Values estimated by a neural network for possibly hypothetical materials:

compound  space group  system  method  migration barrier [eV]
ZnNi<sub>3</sub> intermetallic  No. 221  V<sub>Ni</sub> migration, path: the easiest  ML-r2SCAN on a learned potential's paths  1.16
Ca2PbO4  I41/acd  O migration by the vacancy mechanism, charge: -2, path: the easiest  ML-r2SCAN+U on a learned potential's paths  0.63
BaCuTi2O6  I4mm  O migration by the vacancy mechanism, charge: -2, path: the easiest  ML-HSE06 on a learned potential's paths  0.47
K2IrPt31SeS36  P212121  Pt migration by the vacancy mechanism, charge: 2, path: the easiest  ML-r2SCAN on a learned potential's paths  1.71
ordered Cd<sub>0.125</sub>Zn<sub>0.875</sub>Te  No. 216  interstitial Zn diffusion, ion charge: 2, path: the easiest  ML-HSE06 on a learned potential's paths  0.60
Bi<sub>3</sub>Mg<sub>2</sub>Sb<sub>3</sub>O<sub>14</sub>  No. 166  V<sub>Bi</sub> migration, ion charge: 1, path: the easiest  ML-r2SCAN on a learned potential's paths  2.76
PdO  P42/m  Pd migration by the interstitial mechanism, charge: 2, path: the easiest  ML-HSE06 on a learned potential's paths  0.51
KGe<sub>2</sub>V<sub>3</sub>O<sub>9</sub>  No. 139  v<sub>O</sub> migration, ion charge: -2, path: the easiest  ML-HSE06 on a learned potential's paths  0.71
Ba<sub>2</sub>NiO<sub>3</sub> (barium nickel oxide)  No. 31  V<sub>O</sub> migration, ion charge: -2, path: the easiest  ML-r2SCAN on a learned potential's paths  0.77
YPt4Ge12  Fmmm  Ge migration by the interstitial mechanism, path: the easiest  ML-r2SCAN on a learned potential's paths  0.29
tantalum ditelluride  No. 194  V<sub>Te</sub> migration, ion charge: -2, path: the easiest  ML-r2SCAN+rVV10 on a learned potential's paths  1.38
Mn<sub>2</sub>Co<sub>2</sub>NiSn<sub>2</sub>Ge<sub>2</sub>  No. 5  interstitial Co diffusion, path: the easiest  ML-r2SCAN on a learned potential's paths  0.82
Cu<sub>2</sub>CaSe<sub>3</sub> (copper calcium selenide)  No. 44  V<sub>Cu</sub> migration, path: the easiest  ML-r2SCAN on a learned potential's paths  0.46
ZnNiGeO<sub>4</sub>  No. 148  V<sub>Ge</sub> migration, ion charge: 2, path: the easiest  ML-r2SCAN on a learned potential's paths  1.53
barium fluoride  No. 136  interstitial F diffusion, ion charge: -1, path: the easiest  ML-r2SCAN on a learned potential's paths  0.33
Mg<sub>3</sub>MoN<sub>4</sub> (magnesium molybdenum nitride)  No. 31  interstitial Mg diffusion, ion charge: 2, path: the easiest  ML-r2SCAN on a learned potential's paths  0.65
La<sub>2</sub>MnO<sub>4</sub> (lanthanum manganese oxide)  No. 142  interstitial O diffusion, path: the easiest  ML-r2SCAN+U on a learned potential's paths  0.93
LiAcOS  No. 129  V<sub>Li</sub> migration, ion charge: 2, path: the easiest  ML-HSE06 on a learned potential's paths  0.73
Sc6WO12  R-3  O migration by the vacancy mechanism, charge: -2, path: the easiest  ML-HSE06 on a learned potential's paths  1.07
CdSb2F12  P-1  F migration by the vacancy mechanism, charge: -1, path: the easiest  ML-r2SCAN+rVV10 on a learned potential's paths  0.52
CaSb2Te4  R-3m  Ca migration by the vacancy mechanism, charge: 2, path: the easiest  ML-r2SCAN+rVV10 on a learned potential's paths  1.48
magnesium iodide  No. 136  V<sub>Mg</sub> migration, ion charge: 2, path: the easiest  ML-HSE06 on a learned potential's paths  0.71
Co<sub>4</sub>Al<sub>2</sub>CAs  No. 99  V<sub>C</sub> migration, path: the easiest  ML-r2SCAN on a learned potential's paths  1.97
In3AlSb4  P-43m  Sb migration by the vacancy mechanism, charge: -3, path: the easiest  ML-r2SCAN+rVV10 on a learned potential's paths  1.71
Li<sub>8</sub>TiS<sub>6</sub> (lithium titanium sulfide)  No. 185  interstitial Ti diffusion, ion charge: 3, path: the easiest  ML-HSE06 on a learned potential's paths  1.24
HInS<sub>2</sub>  No. 122  V<sub>H</sub> migration, ion charge: 1, path: the easiest  ML-HSE06 on a learned potential's paths  0.96
TlHg<sub>5</sub>Cl<sub>11</sub> (thallium mercury chloride)  No. 12  V<sub>Cl</sub> migration, ion charge: -1, path: the easiest  ML-r2SCAN+rVV10 on a learned potential's paths  0.74
ordered IrGe<sub>0.5</sub>Si<sub>0.5</sub>  No. 31  V<sub>Si</sub> migration, path: the easiest  ML-r2SCAN on a learned potential's paths  1.76
ruthenium monosilicide  No. 187  interstitial Si diffusion, path: the easiest  ML-r2SCAN on a learned potential's paths  0.83
TiSe2  Pbca  Se migration by the vacancy mechanism, charge: -2, path: the easiest  ML-r2SCAN on a learned potential's paths  1.06
YV3O9  P21/m  Y migration by the interstitial mechanism, charge: 3, path: the easiest  ML-HSE06 on a learned potential's paths  2.12
LiMnFeF6  P321  Li migration by the interstitial mechanism, charge: 1, path: the easiest  ML-r2SCAN+U on a learned potential's paths  0.21